ML estimates

Formula & Space group & Case & Functional & Remark & Transition level above valence band (0/-1) [eV] \\
\hline
MgAlO₄·H₂O & P1̄, no. 2 & interstitial H & ML-r²SCAN with HSE06 band edges & further charges may be stable & 2.60 \\
ordered W₀.₅Mo₀.₅Se₂ & P6̄m2, no. 187 & Cr atom occupying a W lattice site & ML-r²SCAN+rVV10 with HSE06 band edges & further charges may be stable & 0.78 \\
zinc sulfide & P6₃mc, no. 186 & Cl atom occupying a S lattice site & ML-r²SCAN with HSE06 band edges & further charges may be stable & 3.35 \\
Sr6ScAl(BO3)6 & R-3 & Zn on Sc's site & ML-r²SCAN with HSE06 band edges & further charges may be stable & 1.58 \\
CuHgSeBr & Pmma & F on Se's site & ML-DD-RSH-CAM & further charges may be stable & 1.63 \\
barium metaniobate & Pbam, no. 55 & H interstitial defect & ML-DD-RSH-CAM & further charges may be stable & 4.89 \\
GeS & Pnma & Ni on Ge's site & ML-HSE & further charges may be stable & 0.98 \\
AlGaCdSiAs₄ & Pc, no. 7 & Al-on-Si antisite defect & ML-r²SCAN+rVV10 with HSE06 band edges & further charges may be stable & 0.04 \\
MgNa₂SiTe₄ & I4̄2m, no. 121 & missing Mg atom & ML-r²SCAN+rVV10 with HSE06 band edges & further charges may be stable & 0.40 \\
Li₅LaBa₂S₆ & C2/m, no. 12 & Li-on-Ba antisite defect & ML-HSE & further charges may be stable & 0.47 \\
ordered Mg₀.₂₅Hg₀.₇₅Te & P4̄3m, no. 215 & Li atom occupying a Mg lattice site & ML-r²SCAN+rVV10 with HSE06 band edges & further charges may be stable & 0.02 \\
GeSiS4 & I-4 & Al on Si's site & ML-r²SCAN with HSE06 band edges & further charges may be stable & 0.89 \\
ordered ZnSn₀.₅Ge₀.₅N₂ & Pmn2₁, no. 31 & missing Sn atom & ML-r²SCAN with HSE06 band edges & further charges may be stable & 1.63 \\
Ag₂BaGeSe₄ & I222, no. 23 & Sb atom occupying a Ge lattice site & ML-r²SCAN+rVV10 with HSE06 band edges & further charges may be stable & 0.29 \\
ordered Mg₀.₅Hg₀.₅SiP₂ & I4̄, no. 82 & Al atom occupying a Si lattice site & ML-r²SCAN with HSE06 band edges & further charges may be stable & 0.10 \\
Mg8B5N10Br & Imma & B on N's site & ML-r²SCAN with HSE06 band edges & further charges may be stable & 3.04 \\
Bi3(TeO6)(BO3) & P63 & N on O's site & ML-r²SCAN with HSE06 band edges & further charges may be stable & 1.19 \\
Mg4GeN4 & P21/c & Al on Ge's site & ML-r²SCAN with HSE06 band edges & further charges may be stable & 0.87 \\
Si3N4 & Pnma & Si vacancy & ML-r²SCAN with HSE06 band edges & further charges may be stable & 1.62 \\
Ag6As4S9 & P1 & Ag on As's site & ML-r²SCAN with HSE06 band edges & further charges may be stable & 0.39 \\
cadmium silicon arsenide & I4̄2d, no. 122 & interstitial Si & ML-r²SCAN with HSE06 band edges & further charges may be stable & 1.25 \\
Sr₂YC₂O₆F₃ & Pbcn, no. 60 & missing O atom & ML-r²SCAN with HSE06 band edges & further charges may be stable & 6.45 \\
platinum diselenide & R3̄m, no. 166 & missing Pt atom & ML-r²SCAN+rVV10 with HSE06 band edges & further charges may be stable & 0.61 \\
CaAl4O7 & C2/c & O on Al's site & ML-r²SCAN with HSE06 band edges & further charges may be stable & 2.21 \\
K8Sc3Tl4InO16 & R-3m & In on Tl's site & ML-HSE & further charges may be stable & 2.88 \\
Ba₃Nb₂O₁₈P₄ & P1̄, no. 2 & Ti atom occupying a Nb lattice site & ML-r²SCAN with HSE06 band edges & further charges may be stable & 1.55 \\
hafnium oxide & P2₁/c, no. 14 & Ru atom occupying a Hf lattice site & ML-r²SCAN with HSE06 band edges & further charges may be stable & 2.67 \\
ordered Ge₀.₁₂₅Si₀.₈₇₅ & I4̄2m, no. 121 & H interstitial defect & ML-HSE & further charges may be stable & 0.91 \\
BaSi₇N₁₀ & Pc, no. 7 & C atom occupying a N lattice site & ML-HSE & further charges may be stable & 1.82 \\
WAlAcO₆ & P3̄1c, no. 163 & interstitial Ac & ML-HSE & further charges may be stable & 4.33 \\
BaNaP₃O₉ & P2₁2₁2₁, no. 19 & N atom occupying an O lattice site & ML-HSE & further charges may be stable & 2.31 \\
boron phosphide & P6₃mc, no. 186 & interstitial P & ML-HSE & further charges may be stable & 1.11 \\